Predictions of a model fitted to DFT.

[ML-vdW-DF3-opt2] Mn4Co5Sb4 (P-1): total magnetic moment per atom = 1.233 μB/atom
[ML-DFT (r2SCAN)] MgPd5C3 (P-1): total magnetic moment per atom = 0.000 μB/atom